Machine-learning estimates, not calculations

Compound & Symmetry & Case & Theory & Remark & Result \\
\hline
α-Al2O3 & - & Li_Al substitution beside Fe replacing an Al atom & estimated HSE06 & shallow levels aren't counted & charge transition level (+3/+2) below the conduction band minimum 8.03 eV \\
cubic Y2O3 & - & N at an O site paired with interstitial Cu & ML-HSE06 & shallow levels aren't counted & energy of the +1/0 transition below the conduction band bottom 3.22 eV \\
HfZrO4 & Pc & Li_Hf-Mn_Zr complex, an ordered alloy & ML-HSE06 & shallow levels aren't counted & transition level below conduction band (+2/+1) 5.01 eV \\
cubic boron nitride & - & defect pair of vanadium at an interstitial site and a C substitutional on B & estimated HSE06 & shallow levels aren't counted & trap depth Ec − Et (0/1+) 2.08 eV \\
β-Ga2O3 & - & Al on Ga's site next to interstitial C & ML-predicted HSE06 & shallow levels aren't counted & charge transition level (+1/0) below the conduction band minimum 0.84 eV \\
HfO2 & Pca21 & nearest-neighbour pair of La at a site normally held by Hf and substitutional Se on the O site & surrogate HSE06 & shallow levels aren't counted & energy of the +1/-1 transition below the conduction band bottom 4.04 eV \\